ML-r2SCAN gives PmPd4Cd (space group F-43m) a formation energy per atom of -0.67 eV/atom.
ML-r²SCAN+rVV10 gives C32H36Br2N4 (space group P-1) a formation energy per atom of -0.04 eV/atom.
ML-r2SCAN predicts that Tl3InSb2Te2Se4 (space group P-3m1) has a formation energy per atom of -0.41 eV/atom.
ML-r2SCAN gives Li2La2Y4P (space group I4/mmm) a formation energy per atom of -0.33 eV/atom.